Estimated by a model fitted to DFT

At the estimated r2SCAN+rVV10 level, Pm-3m AuZn(110) on P63/mmc Mo2GaC(0001) shows a work of interfacial separation of 3.77 J m⁻².
According to estimated r2SCAN+rVV10, Pnma Ir2Si(010) on I41/a SrMoO4(001) (remark: this method failed a lab check: work of separation) has a work of interfacial separation of 0.69 J m⁻².
At the estimated r2SCAN+rVV10 level, a fcc Cu (100)/orthorhombic YF3 (111) stack (remark: this method failed a lab check: work of separation) shows a work of interfacial separation of 0.6 J m⁻².
According to estimated r2SCAN+rVV10, a hexagonal Cd (10-11)/cubic SnTe (110) stack (remark: this method failed a lab check: work of separation) has a work of interfacial separation of 0.72 J m⁻².
At the estimated r2SCAN+rVV10 level, Fm-3m PrH2(111) on Fm-3m Th(100) shows a work of interfacial separation of 1.57 J m⁻².
According to estimated r2SCAN+rVV10, a 1T'-MoTe2 (001)/tetragonal Zr2Ni (101) stack has a work of interfacial separation of 1.68 J m⁻².
At the estimated r2SCAN+rVV10 level, a TaN (10-11) [P-6m2]/bcc V (110) stack shows a work of interfacial separation of 4.72 J m⁻².
According to estimated r2SCAN+rVV10, a monoclinic Nb2Se3 (10-1)/cubic Ag3PO4 (110) stack (remark: this method failed a lab check: work of separation) has a work of interfacial separation of 0.65 J m⁻².